Estimates, from a fitted model

Columns: ML-estimated band gap [eV]; ML-estimated dielectric constant; ML-estimated bulk modulus [GPa]
Sr6Y4B14O33 is 6.34 9.2 92
Ba2Os2O7 is 0.20 29.4 104
Y3CuGeSe7 is 1.87 15.2 61
KRhO2 is 1.85 9.6 127
Sr2Cu2Ba2S5 is 2.53 12.0 52
Te0.95Se0.05 is 0.36 42.9 20.1
Sb1.98Ni0.02S3 (Pnma) is 1.67 80 27.5
tetragonal AgGaSiS4 (I-4, No. 82) is 3.43 8.4 44.7
Co2FeBr6 is 3.72 5.9 17.4
Sc6Si4Te17 is 0.77 15.5 30.1
Bi1.03Gd0.97S3 is 1.06 38.3 59
Ba1.2348Ca0.5292H2.529I is 3.08 10.6 27.0
La0.56Y0.44H3 is 2.23 21.6 71
YBeZn2AgTe5 is 1.41 13.4 43.5
Al0.43Ga0.57N (P63mc) is 4.36 9.3 204
Cs0.02Na1.98Ti3O7 is 3.46 19.9 105